crystal, space group, system, theory, surface energy [J/m2]
CaLi2Ga, P4/mmm, (210) facet, ML-DFT (r2SCAN), 0.68
MgCaF4, P3_121, (01-12) facet, ML-r2SCAN+rVV10, 0.75
Y2HfMg3Ni, R-3, (11-20) facet, ML-DFT (PBEsol), 1.10
NaInB2C2, P63mc, (10-10) surface, ML-DFT (r2SCAN), 1.06
Mg4Zr3, I4/mmm, (100) facet, ML-r2SCAN+rVV10, 1.39
Hf2Ag2Ni, Cmcm, (010) facet, ML-DFT (r2SCAN), 1.31
ScPd2Al, Fm-3m, (100) surface, ML-DFT (r2SCAN), 1.75
MoAlGe, Fdd2, (100) facet, ML-DFT (r2SCAN), 1.93
LaMnNi2, P6_3/mmc, (10-11) facet, ML-DFT (LDA), 1.60
CsAg3S2, P4cc, (100) facet, ML-DFT (r2SCAN), 0.33
MgPt2Rh, P4/nmm, (100) facet, ML-DFT (r2SCAN), 1.92
Ba3Ge3O6(BO3)2, P2_1, (101) facet, ML-DFT (r2SCAN), 0.76